Surrogate-model predictions

cubic In2O3, complex of Zr replacing an In atom and interstitial Fe / ML-predicted HSE06 / fixed-charge binding energy (q = +2): -0.41 eV
InGaZnO4 in P2/m, extra, interstitial F atom beside Be replacing an In atom, an ordered alloy / ML-estimated HSE06 / binding energy with the Fermi level at the conduction band's bottom: -0.18 eV
monoclinic ZrO2, Si at a site normally held by O and the Ge_Zr substitutional defect on neighbouring sites / ML-predicted HSE06 / stabilization energy of the pair in Ge_Zr(0) + Si_O(-2) → Ge_Zr–Si_O(-2): 2.03 eV
2H-WS2 in P63/mmc, Mn interstitial beside the S vacancy / surrogate HSE06 / binding energy of the +1 complex: 1.94 eV
diamond cubic Si, complex of substitutional S on the Si sublattice and a Fe atom at an interstitial site / surrogate HSE06 / binding energy (positive if they attract) (Fermi level at mid-gap): 0.57 eV
polar orthorhombic HfO2, Ag_Hf-B_Hf pair / ML-estimated HSE06 / energy gain upon Ag_Hf(-3) + B_Hf(-1) → Ag_Hf–B_Hf(-4): 0.24 eV
rutile GeO2, In on Ge's site next to Sb on Ge's site / estimated HSE06 / binding energy (Fermi level at the valence band's top): 0.1 eV
zinc-blende GaSb in F-43m, chlorine on the antimony site next to nickel at a gallium site / ML-HSE06 / binding energy of the pair in charge state 0: 0.63 eV
β-Ga2O3, Mo on Ga's site next to Ta on Ga's site / ML-predicted HSE06 / equilibrium binding energy at mid-gap: -0.59 eV
zinc-blende GaAs in F-43m, Ti in place of one Ga atom next to a K interstitial / ML-estimated HSE06 / complex binding energy for total charge +2: -0.2 eV
4H-SiC, nearest-neighbor pair of an extra, interstitial Li atom and B replacing a C atom / surrogate HSE06 / defect-pair binding energy for B_C(-1) + Li_i(+1) → B_C–Li_i(0): 1.03 eV
β-Si3N4 in P63/m, Mn occupying one Si site paired with substitutional Re on the Si site at nearest-neighbour distance / ML-estimated HSE06 / pair binding energy at total charge 0: 1.16 eV
wurtzite GaN in P63mc, 1NN complex of an extra Cl atom between lattice sites with Ca occupying one Ga site / ML-predicted HSE06 / neutral-state association energy: 2.92 eV
2H-MoS2, Lu substituting for Mo next to a N_i interstitial / surrogate HSE06 / complex binding energy for total charge 0: 0.91 eV
zinc-blende BN, Mn substituting for B beside Be in place of one B atom / ML-HSE06 / binding energy of the pair in charge state 0: 0.9 eV
Hf0.5Zr0.5O2 in hafnia's polar orthorhombic form, with Hf and Zr in alternate (001) planes, Li_Zr substitution next to Ti replacing a Hf atom / ML-estimated HSE06 / charge-conserving binding energy for Li_Zr(-3) + Ti_Hf(0) → Li_Zr–Ti_Hf(-3): 0.33 eV
θ-Al2O3 in C2/m, Li occupying one Al site paired with substitutional F on the O site at nearest-neighbour distance / ML-predicted HSE06 / fixed-charge binding energy (q = 0): 1.4 eV
zinc-blende SiGe, one Fe atom in an interstitial position directly beside the H_i defect, an ordered alloy / ML-predicted HSE06 / binding energy for Fe_i(0) + H_i(+1) → Fe_i–H_i(+1): 0.59 eV
ceria (CeO2) in Fm-3m, pair made of vanadium in an interstitial position and a Na dopant on a Ce site / surrogate HSE06 / binding energy (positive if they attract) (Na_Ce(-3) + vanadium_i(+3) → Na_Ce–vanadium_i(0)): 2.41 eV
diamond (C), B substituting for C with the Mn interstitial as its nearest neighbour / ML-estimated HSE06 / energy lowering upon pairing, B_C(-1) + Mn_i(+1) → B_C–Mn_i(0): 1.59 eV
zinc-blende InP, P_In-Be_i pair / ML-predicted HSE06 / binding energy evaluated at mid-gap: 0.53 eV
hafnon, HfSiO4, nearest-neighbor pair of substitutional Sc on the Hf sublattice and Cd substituting for Hf / ML-predicted HSE06 / defect-pair binding energy for Cd_Hf(+1) + Sc_Hf(0) → Cd_Hf–Sc_Hf(+1): 0.35 eV
cubic BAs, magnesium atom occupying a boron site next to phosphorus replacing an arsenic atom / estimated HSE06 / binding energy (positive if they attract) (Mg_B(-1) + P_As(0) → Mg_B–P_As(-1)): 0.43 eV
zinc-blende ZnS, N at a site normally held by S adjacent to substitutional Zr on the Zn site / ML-estimated HSE06 / E_B (neutral): 2.98 eV
CuAu-type InGaAs2, Sc-on-Ga substitution paired with a single F atom replacing As at nearest-neighbour distance, an ordered alloy / ML-estimated HSE06 / energy gain upon F_As(+2) + Sc_Ga(0) → F_As–Sc_Ga(+2): 0.62 eV
anatase (TiO2), C on the O sublattice directly beside an extra Li atom between lattice sites / ML-estimated HSE06 / stabilization energy of the pair in C_O(+1) + Li_i(+1) → C_O–Li_i(+2): 0.03 eV
2H-AlN, complex of Mn on the Al site and P replacing a N atom / ML-predicted HSE06 / binding energy (Fermi level at the valence band's top): -0.13 eV
rock-salt MgO, B occupying one Mg site immediately neighbouring the Fe interstitial / ML-estimated HSE06 / pair binding energy (B_Mg(-1) + Fe_i(0) → B_Mg–Fe_i(-1)): 2.48 eV
B4 ZnO, substitutional Li on the Zn sublattice beside a C_Zn substitution / ML-HSE06 / binding energy for all-neutral constituents: 3.23 eV
bulk 2H-WSe2, V_W-K_i pair / surrogate HSE06 / complex binding energy with E_F at the conduction band's bottom: 1.71 eV